Machine-learning estimates, not calculations

Crystal  Symmetry  System  Theory  Remark  Result
monoclinic gallium(III) oxide  -  complex of a molybdenum-for-gallium substitution and a niobium-for-gallium substitution  surrogate DFT-HSE06  -  binding energy (positive if they attract) (between neutral defects) 0.15 eV
zinc-blende GaAs  F-43m  Si on As's site next to Y on Ga's site  surrogate DFT-HSE06  -  binding energy (positive if they attract) (between neutral defects) 0.13 eV
4H-SiC  P63mc  Mg on C's site next to Sc on Si's site  estimated DFT-HSE06  -  binding energy (positive if they attract) (Mg_C(+3) + Sc_Si(0) → Mg_C–Sc_Si(+3)) 1.97 eV
low quartz (silicon dioxide)  -  complex of a cadmium-for-silicon substitution and a lithium-for-silicon substitution  ML-estimated DFT-HSE06  shallow levels aren't counted  transition level above valence band (-1/-2) 3.4 eV